Formula & Symmetry & System & Theory & Specific surface energy [J/m²] \\
\hline
Rb3TlF6 & I4/mmm & (112) surface & ML-r2SCAN & 0.23 \\
Nb4V3Sn3Ir6 & C2/m, No. 12 & (1 1 0) face & ML-r2SCAN & 2.09 \\
Mn2Pd & I4/mmm, No. 139 & (1 0 1) face & ML-r2SCAN & 1.74 \\
Mg14CuSn & P-6m2, No. 187 & (10-11) face & ML-r2SCAN & 0.70 \\
Ti4MnIn2Al & P4/mmm, No. 123 & (0 0 1) face & ML-r2SCAN & 1.69 \\
K3Ce2ScSe6 & C2/m & (20-1) surface & ML-r2SCAN & 0.42 \\
W2Co & I4/mcm & (210) surface & ML-r2SCAN & 3.41 \\
Hf2YAl & F-43m, No. 216 & (3 3 1) face & ML-PBEsol & 1.57 \\